{"formula": "film of TiAl3(001) on Ge2Sb2Te5(0001)", "xc": "ML-r2SCAN+rVV10", "remark": "this method failed a lab check", "work of separation [J m-2]": 1.4}
{"formula": "Cu(111) on top of rock salt-type KBr(110)", "xc": "ML-r2SCAN+rVV10 with HSE06 band edges", "n-type SBH [eV]": 2.3}